Estimates, from a fitted model

Each compound, then its ML-estimated band gap [electron-volts]
CuIn0.9Ga0.1S1.88Se0.12 is 1.5
O1 Se2 Y2 is 2.3
Cl1 In1 O1 is 4.1
In2O2.98S0.02 is 3.2
Al0.3B0.7H3 is 7.3
Bi1 Cr1 O9 Se3 is 2.7
Sb0.91Bi0.09TeBr is 1.1
Li2Tl2ZnO5 is 2.2
Cu1.028Mn0.964Sr0.006Ru0.0001Fe0.0019GeO4 is 2.3
C1 Cl1 F1 (#166) is 6.0
EuLi0.8H1.2C2O6 is 3.4
CsPb1.4Hg0.6Br5 is 3.0
Be2 H7 Ni1 Sc1 is 1.8
Au0.9Pd0.1In5Te8 is 0.64
P1.9As0.1O3 is 5.1
Cr2 I9 K3 is 1.4
V1.83Ho0.17O5 is 2.1
Sc0.3Ga0.7N is 3.6
Mg2GaAgS4 is 3.2
Bi2Te0.13O2.87 is 2.6
K0.99Rb0.01F is 10.5
Ag1 S8 Sb1 Sn1 Zr2 is 1.5
Ge0.99In0.01Se2 (#164) is 2.1
Ca1 K1 Li1 O5 S1 is 7.2
Ca1 Mg1 Se4 Sn1 is 1.8
As1 K3 Nb2 S11 is 2.1
Ga2 Se5 Sr2 is 2.4
Gd0.2Y0.8H1.6O0.7 is 3.1
LaHo3S6 is 2.3
In1 P1 Pb2 S5 is 2.0
La2VCo0.98Dy0.02O6 is 0.30
Cd0.99Bi0.01O (#225) is 2.4